| Compound | Functional | Remark | Work of adhesion (at most twice the metal's surface energy) [J/m²] |
|---|---|---|---|
| CuAu(101) on Mo-ended SrMoO3(001) (cubic perovskite structure) | ML-r2SCAN+rVV10 | this method failed a lab check | 1.69 |